| formula | symmetry | system | functional | remark | result |
|---|---|---|---|---|---|
| CaMg2MoO6 | R3 | - | ML-r2SCAN | - | static ε<sub>r</sub> 16.7 |
| tellurium | P3<sub>1</sub>21 | substitutional Cl (ClTe) | ML-HSE06 | further charges may be stable | (+1/0) level relative to the valence band maximum 0.44 eV |
| Pt<sub>3</sub>Sn (111)/baddeleyite-structured HfO<sub>2</sub> (111) | - | - | ML-r²SCAN+rVV10 with HSE06 band edges | - | n-type SBH 2.32 eV |
| Ca3Pd9B2Al | P-3m1 | - | ML-r2SCAN | - | predicted energy band gap 0.00 eV |